Q: What does ML-r2SCAN+U give for a neutral O vacancy in Ba2LaMoO6 [C2/m] (O-rich)?
A: The E$_{form}$ is 4.99 eV.

Task: estimate the ML-r2SCAN+rVV10 result for MgAl$_2$GaIr$_2$Pt$_2$ [Fm$\bar{3}$m, No. 225].
Answer: elastic shear modulus 46.4 GPa